Machine-learning estimates, not calculations

compound; theory; remark; interfacial work of separation [J m⁻²]
cubic silicon (111)/orthorhombic K2PtS2 (011); ML-estimated r²SCAN+rVV10; -; 0.8
lithium oxide (110) covered by titanium (0001); ML-estimated r²SCAN+rVV10; this method failed a lab check: a work of adhesion's change between two substrates; 2.2
tetragonal yttrium disilicide (001)/cubic gallium arsenide (110); ML-estimated r²SCAN+rVV10; this method failed a lab check: work of separation; 0.9
orthorhombic ruthenium diboride (110)/tetragonal copper gallium diselenide (110); ML-estimated r²SCAN+rVV10; this method failed a lab check: work of separation; 1.6
tetragonal titanium trialuminide (112)/monoclinic indium niobate (110); ML-estimated r²SCAN+rVV10; this method failed a lab check: work of separation; 1.7
tetragonal zirconium silicon selenide (001)/α-W (100); ML-estimated r²SCAN+rVV10; -; 2.2
hexagonal Pd2Ge (10-10)/NaCl-type holmium monosulfide (100); ML-estimated r²SCAN+rVV10; -; 1.9
P63/mmc AuSn(0001) on R-3m B(10-11); ML-estimated r²SCAN+rVV10; this method failed a lab check: work of separation; 2.7